All results below come from a machine-learned surrogate that estimates what the named method would give; none is a calculation or measurement. Some random noise has been added.

For a system consisting of P substituting for Si at an interface site in the YS/Si(111) stack (remark: an idealized interface), the ML-r²SCAN best-site segregation energy (interface minus semiconductor interior) is about -0.9 eV.
Q: What is the ML-r²SCAN dopant segregation energy (best interface site relative to the semiconductor interior, negative if the interface is preferred) for one B atom in place of a host Si atom where Nb$_{3}$Pt (relaxed from COD 1538015) meets Si(001) (remark: an idealized interface)? A: about -0.9 eV.
Modelling N substituting for Si at the interface of Si(110) with an overlayer of TaB$_{2}$ (AlB2 type) (remark: an idealized interface) with ML-r²SCAN, one finds that the segregation energy (final minus initial energy as the dopant leaves the semiconductor interior for the best interface site) is -2.8 eV.
Density functional theory with ML-r²SCAN puts the segregation energy (dopant energy at the best interface site minus that inside the semiconductor) for In on a host lattice site at the boundary between SiGe(110) and a film of ScGa (relaxed from COD 2310243) (remark: an idealized interface) at -1.1 eV.
Modelling Nb (bcc) on Ge(001) with Ga on a host lattice site at the interface (remark: an idealized interface) with ML-r²SCAN, one finds that the dopant segregation energy (positive if the dopant prefers the semiconductor interior to every interface site) is -0.5 eV.
